# Learned estimates of DFT results for known or invented materials (not simulated directly)

Calculations on MgCdSeS (No. 29) with ML-DFT-r2SCAN yield an electronic permittivity by r2SCAN of 4.82.
With ML-DFT-r2SCAN, we obtain for Y$_2$Mg$_2$B$_2$P (No. 115) a bulk modulus of 75 GPa.
With ML-DFT-r2SCAN, we obtain for Hf7TaAs2O20 (P1) a hole mass of 9.2 m_e.
With an ML model of a learned potential, we obtain for amorphous Ge36Ga22Te18Se24 a density of 4.92 g/cm³.
Calculations on N on O's site in BaLuGaO4 (P212121) (in the growth that favours it most) with ML-r2SCAN with HSE06 band edges (remark: further charges may be stable) yield a formation energy with Fermi level in mid gap of 1.99 eV.
Calculations on the (11-1) surface of Al2Zr2O7 (C2/c) with an ML model of the study of adsorption in HSE06 (starting from r2SCAN's structures) yield an adsorption energy of H by HSE06 of 1.10 eV.
With ML-r2SCAN, quasi-harmonic to first order, we obtain for Nd2CCl (P63/mmc) a mean linear thermal expansion at 300 K by r2SCAN of 12.5 10⁻⁶/K.
Calculations on IrTa$_3$O$_9$ (No. 182) with ML-DFT-r2SCAN yield a predicted band gap of 2.04 eV.
With ML-DFT-HSE06, we obtain for the (20-1) surface of Sc$_2$O$_3$ (No. 12) (from the bulk band edges) an ionization potential of 7.88 eV.
Calculations on CaSc2S4 (Cmcm) with ML-DFT-r2SCAN yield a predicted band gap of 1.16 eV.
Calculations on ScCrCl$_6$ (No. 163) with ML-r2SCAN+U+rVV10 yield a formation energy of -1.91 eV/atom.
With ML-DFT-HSE06, we obtain for Ba$_4$InI$_3$ (No. 221) a predicted band gap of 0.00 eV.
Calculations on bilayer ThTe2I2 with ML-r2SCAN+rVV10 (remark: this method failed a lab check) yield a work of separation of 0.214 J/m².
Calculations on amorphous SiO2/HfO2 with an oxide layer of 75% B and 25% Th with ML-DFT-r2SCAN (remark: a learned potential made the glass; this method failed a lab check; the HfO2 is largely crystalline) yield a threshold shift of -0.261 V.
Calculations on Ca$_2$SeI$_2$ (No. 164) with ML-DFT-r2SCAN yield a static dielectric constant of 7.6.
With ML-r2SCAN+rVV10, we obtain for the NbN(100)/single-layer SnO junction a unrelaxed work of separation of 1.16 J/m².
With ML-r2SCAN+rVV10, we obtain for the BaO(100)/rhombohedral Ga$_2$O$_3$(01-12) interface (remark: this method failed a lab check) a work of separation of 1.59 J/m².
With ML-r2SCAN+rVV10, we obtain for a-Si$_{0.61}$B$_{0.22}$Ge$_{0.17}$O$_{1.89}$ (remark: a learned potential made the glass) a density of 2.41 g/cm³.
Calculations on Pt(111) on LaPO4(001) (monazite structure) with ML-r2SCAN+rVV10 with HSE06 band edges yield an electron barrier of 4.23 eV.
Calculations on Fm-3m HoTe(100) on I41/amd CaCu2O2(001), fit 2 with ML-r2SCAN+rVV10 (remark: this method failed a lab check) yield a work of separation of 1.40 J/m².
With ML-r2SCAN with HSE06's shift, we obtain for a-SiHfO$_x$N$_y$ (Si:Hf = 68:32, O:N = 53:47) (remark: a learned potential made the glass; this method failed a lab check) a predicted Tauc gap of 4.13 eV.
Calculations on Ca as a dilute alloying solute in alpha-Ta with ML-DFT-r2SCAN yield a heat of solution from its element of 3.01 eV.
Calculations on ScZn$_4$Co$_3$Ge$_2$ (No. 187) with ML-r2SCAN, from the Fermi surface yield a mean plasma frequency of 2.68 eV.
Calculations on Y$_5$RhPd$_2$ (No. 148) with ML-DFT-r2SCAN yield a plasma frequency of 1.91 eV.